Estimates for ideal, clean interfaces

ML-r²SCAN+rVV10 run on cubic MgTe₂(100)/cubic Sc₄C₃(100) junction finished: work of separation = 2.3 J/m²
ML-r²SCAN+rVV10 run on hexagonal Be(101̄1)/cubic Ta(110) junction finished: work of separation = 4.3 J/m²
ML-r²SCAN+rVV10 run on P63/mmc Ru2B3(10-11) on P63/mmc Er(10-10) finished: work of separation = 4.2 J/m²
ML-r²SCAN+rVV10 run on cubic SrPd₂(100)/hexagonal ZrB₂(112̄0) junction finished: work of separation = 3 J/m²
ML-r²SCAN+rVV10 run on cubic Cu(100)/orthorhombic InBr(110) junction (remark: this method failed a lab check: work of separation) finished: work of separation = 0.9 J/m²
ML-r²SCAN+rVV10 run on trigonal AgScSe₂(0001)/orthorhombic Ag₃PS₄(010) junction finished: work of separation = 0.8 J/m²
ML-r²SCAN+rVV10 run on tetragonal Zr₃Ge(100)/cubic ScPt₃(100) junction finished: work of separation = 4.8 J/m²
ML-r²SCAN+rVV10 run on tetragonal NbP(001)/tetragonal Mo₅Si₃(100) junction finished: work of separation = 4.6 J/m²
ML-r²SCAN+rVV10 run on cubic Ir(110)/hexagonal Lu(101̄1) junction finished: work of separation = 5.6 J/m²
ML-r²SCAN+rVV10 run on cubic PtAl(110)/rhombohedral CuInO₂(112̄0) junction (remark: this method failed a lab check: work of separation) finished: work of separation = 2.4 J/m²
ML-r²SCAN+rVV10 run on cubic Ta₃Al₂C(110)/trigonal SiTe₂(0001) junction finished: work of separation = 2.4 J/m²
ML-r²SCAN+rVV10 run on tetragonal ZrAl₃(101)/cubic TbZn(100) junction finished: work of separation = 2.7 J/m²
ML-r²SCAN+rVV10 run on cubic CoSi(100)/orthorhombic AgCuS(010) junction (remark: this method failed a lab check: work of separation) finished: work of separation = 1.7 J/m²
ML-r²SCAN+rVV10 run on orthorhombic YGe(001)/hexagonal CaP(101̄0) junction (remark: this method failed a lab check: work of separation) finished: work of separation = 1.3 J/m²
ML-r²SCAN+rVV10 run on cubic HfN(100)/cubic AuZn(110) junction finished: work of separation = 2.2 J/m²
ML-r²SCAN+rVV10 run on Pm-3n Nb3Ge(100) on P63mc CdSe(11-20) (remark: this method failed a lab check: work of separation) finished: work of separation = 2 J/m²
ML-r²SCAN+rVV10 run on P42/mnm MnF2(100) on P4mm BaTiO3(100) finished: work of separation = 0.8 J/m²
ML-r²SCAN+rVV10 run on P6/mmm NbB2(10-11) on C2/m Ga2O3(100) (remark: this method failed a lab check: work of separation) finished: work of separation = 0.8 J/m²
ML-r²SCAN+rVV10 run on triclinic Bi₄O₇(010)/orthorhombic K₂Se₃(110) junction finished: work of separation = 0.7 J/m²
ML-r²SCAN+rVV10 run on rhombohedral RbSmSe₂(0001)/rhombohedral Bi₂Te₃(0001) junction finished: work of separation = 0.3 J/m²
ML-r²SCAN+rVV10 run on rhombohedral LiPb(112̄0)/cubic GaSb(110) junction (remark: this method failed a lab check: work of separation) finished: work of separation = 0.8 J/m²
ML-r²SCAN+rVV10 run on P6/mmm ZrB2(0001) on Fm-3m AcH2(111) finished: work of separation = 2.8 J/m²
ML-r²SCAN+rVV10 run on hexagonal NbB₂(0001)/rhombohedral Zr₃O(112̄3) junction finished: work of separation = 5.5 J/m²
ML-r²SCAN+rVV10 run on tetragonal PaAs₂(001)/tetragonal V₅Si₃(100) junction finished: work of separation = 3.2 J/m²